{"formula": "ZrCo3B2", "sg": "P2_1/m, No. 11", "xc": "ML-DFT-r2SCAN", "ΔHf [eV atom⁻¹]": -0.45}
{"formula": "ZrSiPo", "sg": "P4/nmm, No. 129", "xc": "ML-DFT-r2SCAN", "ΔHf [eV atom⁻¹]": -0.72}
{"formula": "MnNi8Zn3N3", "sg": "Pmma, No. 51", "xc": "ML-DFT-PBEsol", "ΔHf [eV atom⁻¹]": -0.19}
{"formula": "Mn2CrTe4", "sg": "Imma, No. 74", "xc": "ML-r2SCAN+D4", "ΔHf [eV atom⁻¹]": -0.48}
{"formula": "Cu4Pd4In", "sg": "I4/m", "xc": "ML-DFT-r2SCAN", "ΔHf [eV atom⁻¹]": -0.21}
{"formula": "Zr4Al12Ir5Rh", "sg": "F222", "xc": "ML-DFT-r2SCAN", "ΔHf [eV atom⁻¹]": -0.88}
{"formula": "SrNi4Si4", "sg": "P42/nmc", "xc": "ML-DFT-r2SCAN", "ΔHf [eV atom⁻¹]": -0.47}
{"formula": "Ti7GaC8", "sg": "Fm-3m", "xc": "ML-DFT-r2SCAN", "ΔHf [eV atom⁻¹]": -0.69}